Compound, Symmetry, Case, Functional, Remark, Result
monoclinic Ba3Hf4O14Sr3, #15, -, ML-PBE0, -, estimated E_gap 5.91 eV
triclinic As2Cs4Se8Zn, #2, "(001)-oriented surface, from the bulk band edges", ML-HSE06, -, IP 4.89 eV
melt-quenched amorphous (Ta2O5)0.79(Al2O3)0.12(Nb2O5)0.09, -, -, ML-r²SCAN, a learned potential made the glass, static dielectric constant ε0 17.0
hexagonal FeLa3O9Te, #173, -, ML-r²SCAN, -, effective mass of a hole (m*h) 11.3 m0
Fm-3m Pt(111) on P42/mnm FeGa3(001), -, -, ML-r2SCAN+rVV10 with HSE06 band edges, this method failed a lab check, electron injection barrier 0.49 eV
LiInS2, R-3m, "In on Li's site, in the growth that favours it most", ML-r2SCAN with HSE06 band edges, further charges may be stable, midgap formation energy -0.36 eV
CoAl(110) on YAlO3(010) (orthorhombic perovskite structure), -, -, ML-r2SCAN+rVV10, this method failed a lab check, work of separation W_sep 2.16 J/m2
hexagonal Co4Re3, #194, (20-21)-oriented surface, ML-GGA-PBEsol, -, work function φ 5.05 eV
BAs(110) on Sr4P2O(001), -, -, ML-r2SCAN+rVV10 with HSE06 band edges, -, VBO (BAs relative to Sr4P2O) -0.15 eV
triclinic C24H30B2N2O2, #2, "(011)-oriented surface, from the bulk band edges", ML-HSE06, -, IP 5.52 eV
orthorhombic KN7P4, #62, -, ML-HSE06, -, high-frequency dielectric constant 3.73
S3MnO5, C2/m, -, ML-HSE06, -, estimated E_gap 4.30 eV
Fe(110) on an Y2C(0001) substrate, -, -, ML-r2SCAN+rVV10, this method failed a lab check, work of separation W_sep 3.13 J/m2
melt-quenched amorphous In18Ge31As17Se34 (at.%), -, -, ML-r²SCAN, a learned potential made the glass, static dielectric constant ε0 23.4
CuCl(110) on an Ag2ZnSnS4(001) substrate, -, -, ML-r2SCAN+rVV10, this method failed a lab check, work of separation W_sep 0.47 J/m2
Hf(CO3)2, P-1, (01-1) surface, ML-r2SCAN+rVV10, -, γ_surf 0.55 J/m2